Estimates from a network trained on simulations for real and hypothetical materials (not calculations).

crystal & symmetry & method & remark & result \\
\hline
GaAs/Si0.90625Sn0.09375 on GaAs(110) & - & ML-HSE06 + spin-orbit coupling & this method failed a lab check & conduction-band edge of Si$_{0.90625}$Sn$_{0.09375}$ above that of GaAs -0.30 eV \\
Ba$_{2}$Sm$_{2}$Mg$_{3}$S$_{9}$O$_{23}$ & No. 2 & ML-r²SCAN and r²SCAN+rVV10 & - & static dielectric constant ε$_{0}$ 8.5 \\